Learned estimates of DFT results.

When ZnSiO3 in P63/mmc is calculated with ML-HSEsol, the predicted Eg^dir is 5.18 eV.
When Na2HgI4 in I-4 is calculated with ML-GW (G0W0 from r2SCAN), the predicted Eg^dir is 3.89 eV.
When AgZnBS3 in Cm is calculated with ML-DFT-HSE06, the predicted Eg^dir is 3.05 eV.
When Sr3BeSb2O9 in P-1 is calculated with ML-DFT-r2SCAN, the predicted Eg^dir is 3.16 eV.
We ran ML-DFT-HSE06 on ZnInAlS4 in P21/m and found that its predicted Eg^dir is 2.98 eV.
We ran ML-r2SCAN+rVV10 on K2MnS2 in Ibam and found that its predicted Eg^dir is 2.91 eV.
We ran ML-DFT-r2SCAN on Ca3Bi7As7Au8O44 in P1 and found that its predicted Eg^dir is 1.26 eV.
When ordered CaZn0.625Cd4.375P4 in P63mc is calculated with ML-DFT-HSE06, the predicted Eg^dir is 1.02 eV.
When Li6NbTe4I3 in Pmn21 is calculated with ML-DFT-HSE06, the predicted Eg^dir is 2.22 eV.
When O23H14N2 in P21 is calculated with ML-DFT-HSE06, the predicted Eg^dir is 5.26 eV.
When SiP2 (silicon diphosphide) in C2/c is calculated with ML-DFT-HSE06, the predicted Eg^dir is 1.76 eV.
When Zn2SiON2 in Pmc21 is calculated with ML-DFT-r2SCAN, the predicted Eg^dir is 2.51 eV.
When K2TlInBr4 in P2/m is calculated with ML-r2SCAN+rVV10, the predicted Eg^dir is 3.10 eV.
When FeTh2O5 in Pm is calculated with ML-DFT-r2SCAN, the predicted Eg^dir is 1.49 eV.
We ran ML-r2SCAN+U on Ra2CrTaO6 in Fm-3m and found that its predicted Eg^dir is 2.91 eV.
When ZrNpO4 in R-3m is calculated with ML-DFT-HSE06, the predicted Eg^dir is 3.33 eV.
When C10H22I2N10NiS2 in P-1 is calculated with ML-r2SCAN+rVV10, the predicted Eg^dir is 2.40 eV.
When K2MgSnTe4 in I-42m is calculated with ML-DFT-HSE06, the predicted Eg^dir is 1.92 eV.
When BaLaAlSe4 in P21/m is calculated with ML-r2SCAN+rVV10, the predicted Eg^dir is 1.79 eV.
When MgSc2S4 (magnesium scandium sulfide) in Pnma is calculated with ML-vdW-DF-cx, the predicted Eg^dir is 1.69 eV.
When C4H5ErN2O7Mo in P21/c is calculated with ML-DFT-HSE06 (remark: 4f levels left out), the predicted Eg^dir is 4.24 eV.
When InYbH2Cl8 in P-6m2 is calculated with ML-r2SCAN+rVV10, the predicted Eg^dir is 0.71 eV.
We ran ML-DFT-r2SCAN on BaGd2Si3PdO11 in P4/mbm and found that its predicted Eg^dir is 2.24 eV.
When laurionite-type barium hydroxide iodide is calculated with ML-r2SCAN+rVV10, the predicted Eg^dir is 4.70 eV.
When SiWS4 in P2/c is calculated with ML-r2SCAN+U, the predicted Eg^dir is 1.45 eV.
When Sr3ReH7 in P63/mmc is calculated with ML-DFT-HSE06, the predicted Eg^dir is 2.33 eV.
When TlInCr2O8 in P-3m1 is calculated with ML-r2SCAN+U, the predicted Eg^dir is 2.98 eV.
We ran ML-r2SCAN+U+rVV10 on NaAgMnAt4 in P-1 and found that its predicted Eg^dir is 2.24 eV.
When LiAlB2O5 in C2/c is calculated with ML-DFT-HSE06, the predicted Eg^dir is 7.38 eV.
When Fe6O7 in C2 is calculated with ML-DFT-r2SCAN, the predicted Eg^dir is 0.39 eV.
When ordered Rb1.5Na1.5BrO in P-1 is calculated with ML-DFT-r2SCAN, the predicted Eg^dir is 2.02 eV.
We ran ML-DFT-HSE06 on SrAl2Se2S2 in Cccm and found that its predicted Eg^dir is 4.47 eV.